formula, symmetry, case, functional, migration energy [eV]
BaO, #225, "barium vacancy (V_Ba) diffusion, ion charge: 2, path: the easiest", ML-r2SCAN on a learned potential's paths, 1.34